Note: every value here is a machine-learned estimate of the named method's result; none was calculated or measured. Some random noise has been added.

Turning to Ag(111) deposited over B at 9.4 atoms per nm² on rutile-type RuO2(110) (remark: not checked against measurements), the estimated r2SCAN film-substrate work of separation (including relaxation, with the impurity remaining on the surface where it is more stable) amounts to 0.46 J/m2.
The estimated r2SCAN number for the dopant segregation energy (best interface site relative to the semiconductor interior, negative if the interface is preferred) of substitutional Al on the Si site at the junction of TiPt3 and Si(111) (remark: an idealized interface) is about -1.6 eV.
Result for one Mn atom in place of a host B atom and an extra Sc atom between lattice sites side by side in bulk hexagonal BN, estimated HSE06 level, defect-pair binding energy (all species neutral, positive for attraction): 3.1 eV.
For a system consisting of W substituting for Ge and Sn on the Ge sublattice side by side in SiGe, the estimated HSE06 pair binding energy (energy of the isolated neutral defects minus that of the neutral pair) is about 0.25 eV.
Here the segregation energy (negative when the best interface site is more stable than a site inside the semiconductor) for an interface between Sc and SiGe(110) containing Ga substituting for Si (remark: an idealized interface) is given by estimated r2SCAN as -0.9 eV.
Result for the Y5Ge3 (Mn5Si3 type)/Si(111) heterointerface hosting substitutional Be (remark: an idealized interface), estimated r2SCAN level, dopant segregation energy (best interface site relative to the semiconductor interior, negative if the interface is preferred): about -1.90 eV.
At the estimated r2SCAN level, the interfacial segregation energy for an interstitial Al atom in the interfacial region of Ru (hcp)/Ge(001) (remark: an idealized interface) is -2.0 eV.
Note on a single O vacancy as a nearest neighbour of the Hf_i defect in rock-salt MgO: binding energy (cost of moving the two defects far apart, all species neutral) with estimated HSE06 is about 3.3 eV.
The estimated r2SCAN prediction for the impurity-modified work of separation of the Ni(111)/ZrN(110) (rock salt structure) stack with Mg at 1/3 monolayer coverage between the layers (remark: not checked against measurements) is 2.82 J/m2.
In estimated r2SCAN, the relaxed adhesion energy (work per area to split the interface, minimized over which surface keeps the impurity) associated with the Pd(111)-on-MoB(112) (α-MoB structure) interface carrying Si at 8.7 atoms per nm² (remark: not checked against measurements) is 2.06 J/m².
Density functional theory with estimated r2SCAN puts the dopant segregation energy for an extra Fe atom between lattice sites at the interface of Sc5Sn3 on Si(001) (remark: an idealized interface) at -1.8 eV.
For the interfacial segregation energy (energy at the preferred interface site, taking the semiconductor interior as zero) of the Cu/Si(001) heterointerface hosting a single B atom replacing Si (remark: an idealized interface), estimated r2SCAN yields about -0.8 eV.
Going by estimated HSE06, the defect-pair binding energy (all species neutral, positive for attraction) for a pair of adjacent defects in Si comprising Cl substituting for Si and C on a host lattice site should be 1.2 eV.
The estimated r2SCAN segregation energy per atom (most stable interface position minus a position inside the semiconductor) for vanadium at an interstitial site at the boundary between Si(111) and a film of PdH (relaxed from COD 1539199) (remark: an idealized interface) is about -2.3 eV.
Estimated pair binding strength (energy by which the neutral pair lies below its separate neutral constituents) for W on the Cu sublattice and a single Fe atom replacing Cu side by side in Cu2O (Pn-3m) (estimated HSE06): 2.8 eV.
The estimated HSE06 functional places the pair binding strength (energy by which the neutral pair lies below its separate neutral constituents) for substitutional Bi on the O site and Au substituting for Ti side by side in SrTiO3 at 4.3 eV.
Note that the estimated HSE06 binding energy (cost of moving the two defects far apart, all species neutral) for germanium containing an extra Cr atom between lattice sites and the Sn_Ge substitutional defect as nearest neighbours is about 0.20 eV.
The estimated r2SCAN solute segregation energy (energy with the dopant at its preferred interface site less that with it in the semiconductor) for a single N interstitial at the Ge(110) face beneath a layer of NbGe2 (remark: an idealized interface) is -2.0 eV.
